{"formula": "amorphous Si83Zr11B6 oxynitride with 15% N", "xc": "ML-r²SCAN+rVV10", "remark": "a learned potential made the glass", "density [g/cm³]": 2.6}
{"formula": "amorphous Hf97Al3 oxide", "xc": "ML-r²SCAN+rVV10", "remark": "a learned potential made the glass", "density [g/cm³]": 9.4}
{"formula": "a-ZrO₂–La₂O₃ (96.4 mol% ZrO₂, 3.6 mol% La₂O₃)", "xc": "ML-r²SCAN+rVV10", "remark": "a learned potential made the glass", "density [g/cm³]": 5.6}
{"formula": "Fe₇₇Co₂₀Sr₃ amorphous alloy (at.%)", "xc": "ML-DFT (r2SCAN)", "remark": "a learned potential made the glass", "density [g/cm³]": 7.5}
{"formula": "amorphous As22Ge5Si73", "xc": "ML-r²SCAN+rVV10", "remark": "a learned potential made the glass", "density [g/cm³]": 3.8}
{"formula": "a-Hf₀.₇₁Al₀.₂₉O₁.₀₉N₀.₅₁", "xc": "ML-r²SCAN+rVV10", "remark": "a learned potential made the glass", "density [g/cm³]": 8.4}
{"formula": "amorphous Si42Al32Hf26 oxide", "xc": "ML-r²SCAN+rVV10", "remark": "a learned potential made the glass", "density [g/cm³]": 4.4}
{"formula": "amorphous Si34Se53Te13", "xc": "ML-r²SCAN+rVV10", "remark": "a learned potential made the glass", "density [g/cm³]": 3.4}
{"formula": "amorphous Fe45B51Cu4", "xc": "ML-DFT (r2SCAN)", "remark": "a learned potential made the glass", "density [g/cm³]": 6.6}
{"formula": "amorphous Fe51Co29B20", "xc": "ML-DFT (r2SCAN)", "remark": "a learned potential made the glass", "density [g/cm³]": 7.7}
{"formula": "amorphous Si66Zr19La15 oxynitride with 9% N", "xc": "ML-r²SCAN+rVV10", "remark": "a learned potential made the glass", "density [g/cm³]": 3.7}
{"formula": "amorphous Fe76P21B3", "xc": "ML-DFT (r2SCAN)", "remark": "a learned potential made the glass", "density [g/cm³]": 7.0}
{"formula": "a-Sb₁₇P₄₇Se₅S₃₁ (at.%)", "xc": "ML-r²SCAN+rVV10", "remark": "a learned potential made the glass", "density [g/cm³]": 3.4}
{"formula": "amorphous Co74Fe15B11", "xc": "ML-DFT (r2SCAN)", "remark": "a learned potential made the glass", "density [g/cm³]": 8.4}
{"formula": "a-ZrO₂–HfO₂–Ta₂O₅–TiO₂ (47.6 mol% ZrO₂, 33.5 mol% HfO₂, 8.1 mol% Ta₂O₅, 10.8 mol% TiO₂)", "xc": "ML-r²SCAN+rVV10", "remark": "a learned potential made the glass", "density [g/cm³]": 7.0}
{"formula": "a-As₂₂Te₂₀Se₅₈ (at.%)", "xc": "ML-r²SCAN+rVV10", "remark": "a learned potential made the glass", "density [g/cm³]": 4.7}
{"formula": "Co₈₆Hf₆B₈ amorphous alloy (at.%)", "xc": "ML-DFT (r2SCAN)", "remark": "a learned potential made the glass", "density [g/cm³]": 9.4}
{"formula": "a-GeO₂–SiO₂–Nb₂O₅ (74.9 mol% GeO₂, 18.2 mol% SiO₂, 7 mol% Nb₂O₅)", "xc": "ML-r²SCAN+rVV10", "remark": "a learned potential made the glass", "density [g/cm³]": 3.4}
{"formula": "Bi₆₅La₁₉Si₁₆ amorphous alloy (at.%)", "xc": "ML-DFT (r2SCAN)", "remark": "a learned potential made the glass", "density [g/cm³]": 7.7}
{"formula": "a-Se₁₄S₈₆ (at.%)", "xc": "ML-r²SCAN+rVV10", "remark": "a learned potential made the glass", "density [g/cm³]": 2.3}
{"formula": "a-TeO₂–SiO₂–TiO₂–Al₂O₃ (60.8 mol% TeO₂, 18.6 mol% SiO₂, 17.5 mol% TiO₂, 3.1 mol% Al₂O₃)", "xc": "ML-r²SCAN+rVV10", "remark": "a learned potential made the glass", "density [g/cm³]": 4.6}
{"formula": "Co₆₇Zr₁₃Si₆P₁₄ amorphous alloy (at.%)", "xc": "ML-DFT (r2SCAN)", "remark": "a learned potential made the glass", "density [g/cm³]": 7.7}
{"formula": "a-Se₅₀Te₄₀Si₁₀", "xc": "ML-r²SCAN+rVV10", "remark": "a learned potential made the glass", "density [g/cm³]": 4.7}
{"formula": "a-Al₂O₃–Y₂O₃–La₂O₃ (88 mol% Al₂O₃, 7 mol% Y₂O₃, 5 mol% La₂O₃)", "xc": "ML-r²SCAN+rVV10", "remark": "a learned potential made the glass", "density [g/cm³]": 3.6}